Estimated by a model fitted to DFT

1. Fm-3m sodium fluoride (100) with a Fm-3m cobalt disilicide (110) overlayer: ML-r²SCAN+rVV10 (remark: this method failed a lab check: work of separation) work of separation 0.36 J/m²
2. R-3m cesium oxide (0001) with a Fm-3m silver(111) overlayer: ML-r²SCAN+rVV10 (remark: this method failed a lab check: work of separation) work of separation 0.51 J/m²
3. Fm-3m lithium hydride (100) with a P4/nmm lanthanum oxychloride (001) overlayer: ML-r²SCAN+rVV10 work of separation 0.23 J/m²
4. Cmcm LaRh(111) on Pm-3m BaMoO3(100): ML-r²SCAN+rVV10 work of separation 2.73 J/m²